Calculated results with some random noise added

Formula & Space group & Case & Theory & Binding energy (attraction positive) for Mg_Hf(-2) + Ta_Hf(+1) → Mg_Hf–Ta_Hf(-1) [eV] \\
\hline
monoclinic HfO2 & P21/c & Mg on Hf's site next to Ta on Hf's site & approximate HSE06 & 0.44 \\